Q: What does ML-DFT (r2SCAN) give for CuNiTl₄S₈ (space group F4̄3m)?
A: The d ln μ/d ln V of the magnetic moment μ is 0.67.

Task: estimate the ML-r²SCAN+U result for Ti₄V(AsS₄)₆ (space group R3̄).
Answer: d ln μ/d ln V of the magnetic moment μ 0.24

Q: What does ML-DFT (r2SCAN) give for V4Fe3Rh (space group P4/mmm)?
A: The d ln μ/d ln V of the magnetic moment μ is 2.69.

Q: What does ML-DFT (r2SCAN) give for ZrIr₃Ga₂ (space group P3̄m1)?
A: The d ln μ/d ln V of the magnetic moment μ is 2.56.

Q: What does ML-r²SCAN+U give for Pb₈Fe₂Ru₂O₁₃ (space group C2/m)?
A: The d ln μ/d ln V of the magnetic moment μ is 0.10.

Task: estimate the ML-r²SCAN+U result for ordered Sr₁.₅Ca₁.₅FeRuO₇ (space group C2/m).
Answer: d ln μ/d ln V of the magnetic moment μ 0.16

Task: estimate the ML-DFT (r2SCAN) result for NaGd₂HfHgF₁₃ (space group P1̄).
Answer: d ln μ/d ln V of the magnetic moment μ -0.02

Q: What does ML-DFT (r2SCAN) give for VZr₂Ni₉ (space group P6₃/mmc)?
A: The d ln μ/d ln V of the magnetic moment μ is 3.62.

Q: What does ML-DFT (r2SCAN) give for V₅RhPt₄ (space group P4/mmm)?
A: The d ln μ/d ln V of the magnetic moment μ is 6.03.

Q: What does ML-r²SCAN+U give for V₆Si₂O₁₃ (space group I4/mmm)?
A: The d ln μ/d ln V of the magnetic moment μ is 0.26.

Task: estimate the ML-DFT (r2SCAN) result for Ti₃Mn₁₀Si₄Ge₂ (space group Immm).
Answer: d ln μ/d ln V of the magnetic moment μ 1.58

Task: estimate the ML-r²SCAN+U result for Cs2Li2FeO4 (space group P-1).
Answer: d ln μ/d ln V of the magnetic moment μ 0.08

Task: estimate the ML-r²SCAN+U result for RuO(OH) (space group Pmn2₁).
Answer: d ln μ/d ln V of the magnetic moment μ 1.00

Q: What does ML-DFT (r2SCAN) give for NiRuGe₂ (space group Pmc2₁)?
A: The d ln μ/d ln V of the magnetic moment μ is 4.13.

Q: What does ML-DFT (r2SCAN) give for Ir₇Rh (space group Fm3̄m)?
A: The d ln μ/d ln V of the magnetic moment μ is 7.27.

Q: What does ML-DFT (r2SCAN) give for MgNi2Ge (space group Fm-3m)?
A: The d ln μ/d ln V of the magnetic moment μ is 3.48.

Task: estimate the ML-DFT (r2SCAN) result for CuZn₂MnS₄ (space group P3̄m1).
Answer: d ln μ/d ln V of the magnetic moment μ 0.43

Q: What does ML-DFT (r2SCAN) give for Sc₄MnMo₁₅SN₁₁ (space group R3m)?
A: The d ln μ/d ln V of the magnetic moment μ is 1.05.

Task: estimate the ML-r²SCAN+U+rVV10 result for C₁₀H₁₈MnN₄S₁₀ (space group C2/m).
Answer: d ln μ/d ln V of the magnetic moment μ 0.05

Task: estimate the ML-DFT (r2SCAN) result for ordered Hf₀.₅Zr₀.₅V₂ (space group F222).
Answer: d ln μ/d ln V of the magnetic moment μ 4.05

Task: estimate the ML-DFT (r2SCAN) result for V₅BiNi₄ (space group P4/mmm).
Answer: d ln μ/d ln V of the magnetic moment μ 4.51

Q: What does ML-DFT (r2SCAN) give for Zr₂Cu₃Sn₂ (space group R3m)?
A: The d ln μ/d ln V of the magnetic moment μ is 1.32.

Q: What does ML-r²SCAN+U give for YCrWO₆ (space group P3̄1c)?
A: The d ln μ/d ln V of the magnetic moment μ is 0.14.

Q: What does ML-DFT (r2SCAN) give for Mo₃P₄ (space group C2/m)?
A: The d ln μ/d ln V of the magnetic moment μ is 4.69.